Estimated by a model fitted to DFT

ML-predicted r²SCAN+rVV10 gives the Na(100)/ScSi(111) interface a W$_{sep}$ of 0.82 J/m^2.